Estimates, from a fitted model

ML-estimated volume per atom [Å³]:
Y2SeO2, 17.14
La0.94Y0.06TaO2N, 13.34
H5C3SBr2N4O2, 13.24
ZnSrBaN2, 20.6
LaCr3O6, 11.04
Pt3PdRb2Te6, 29.8
Li0.2Cd0.25Mg0.75P2, 20.3
Mo2LiSr4N7 (space group P2/c), 16.30
Cr2TiO8, 13.87
Ni2BaCs2F8, 17.00
CsH2IrSe2ClO6, 16.15
CuLa2S4O12, 14.03
Zn2SeO3 (space group Pma2), 14.21
LiBaPS4, 24.1
AuSr4LiC4O4, 15.88
InMg2SbCl4, 26.5
Ba2.95Sr0.05Lu4O9, 16.22
Si2Sn3Br6Cl6O22, 19.43
Ti2Na5Ge2PO13, 12.70
H6CoC4O4, 9.67
La9Sb16F3, 28.2
Zn4H6C9Se12S4, 20.2
FeZn, 12.98
GeAl3, 17.67
IrLa6O12, 15.50
Zn3Se2Br2 (space group C2/m), 25.5
KV2FeCuO8, 13.68
Co0.4Mn0.6O, 10.54
FeSO3F, 12.77
PdAg7Ba2, 23.1
Al12K2S19, 22.0
IrLiNd2S6, 19.65